formula  space group  method  remark  predicted smallest valence-to-conduction band separation at the same k-point [eV]
CrTi(TaO4)2  P1  ML-r2SCAN+U  -  0.90
Sc2Nb3InHg6O18  P1  ML-r2SCAN  -  1.98
Sr2LaGaTe4  P2/m  ML-r2SCAN+rVV10  -  0.86
Ba2GeO4  Pnma  ML-HSE06  -  5.80
CH3Cl3Sn  Pnma  ML-HSE06  -  5.03
Tb2MgS4  Pnma  ML-HSE06  4f levels left out  3.42
Y2GeO5  Pnma  ML-PBE0  -  6.25
BaY2TiO6  Cmcm  ML-HSE06  -  5.01
YbTl2Ga2AgF12  P-1  ML-r2SCAN  -  0.69
NaIn2O5  Cmc21  ML-r2SCAN+U  -  1.31
Ni3Cr3Ti2O16  P1  ML-r2SCAN+U  -  1.55
Y7Sr8TaO4(O2)14  P1  ML-HSE06  -  4.94
Re2NS2Cl11  C2/c  ML-HSE06  -  2.33
ZrFeNiPb2F12  Pa-3  ML-r2SCAN+U  -  3.11
SnVSiO4  P4122  ML-r2SCAN+U  -  1.61
CsSrGeTe3  Cm  ML-r2SCAN+rVV10  -  1.36
PbSeS  F-43m  ML-HSE06+D3  -  0.79
K3Y2Nb3S12  P1  ML-HSE06  -  2.15
MgInO(AsO4)  C2/c  ML-r2SCAN+U  -  2.83
Li3VScO6  C2  ML-HSE06  -  2.24
Ba3AlO4F  R3  ML-HSE06  -  5.59
AgLaTe2  P21/m  ML-r2SCAN+rVV10  -  1.15
NaAlPH  P63mc  ML-r2SCAN  -  3.33
LiBi3Sb2Te2  Pmc21  ML-HSE06  -  0.60